# Surrogate-model predictions for materials that may not exist

crystal	method	remark	electron barrier from the first layer into the second [eV]
interface of AlAs with In₀.₂₅Ga₀.₇₅As₀.₄₃₇₅P₀.₅₆₂₅, coherently strained to (001)-oriented AlAs₀.₈₇₅Sb₀.₁₂₅	ML-HSE06+SOC	this method failed a lab check	-0.12
interface of GaP₀.₃₁₂₅Sb₀.₆₈₇₅ with Al₀.₃₇₅Ga₀.₆₂₅As₀.₆₂₅Sb₀.₃₇₅, coherently strained to (001)-oriented Zn₀.₆₂₅Cd₀.₃₇₅Se	ML-HSE06+SOC	this method failed a lab check	0.03
Ge/In0.4375Ga0.5625As0.5P0.5 on AlP(001)	ML-HSE06+SOC	this method failed a lab check	-0.03
interface of Si₀.₇₅Ge₀.₂₅ with Si₀.₆₈₇₅Ge₀.₃₁₂₅, coherently strained to (001)-oriented Si	ML-HSE06+SOC	this method failed a lab check	0.02